- Pb2TeBr6 [R-3]: ML-r²SCAN+rVV10 hole eff. mass 2.76 m_e
- Na6Sn2MoW2Se13 [P-3]: ML-r²SCAN+rVV10 hole eff. mass 2.55 m_e